# Neural-network predictions for materials that may not exist (not first-principles results)

Calculations on Er3Si5 on GaAs(110) with ML-r2SCAN yield an interfacial energy of -0.1 J/m2.